Estimates, from a fitted model

# ML-estimated Young's modulus [GPa]; ML-estimated thermal conductivity κ [W/(m K)]; ML-estimated melting point [K]
V4H6C7N3: 110 6.7 1049
Fe2Ga7MgY6Ge4 (P4/mbm, no. 127): 130 4.3 1463
MgHfAs2O8: 140 4.1 1580
SnBP (Cmcm, no. 63): 170 40 1219
InBMo: 240 27 1707
Hf1.88Zr0.12Al4C5: 320 14 2500
Ti0.7V0.3Si: 270 13 1972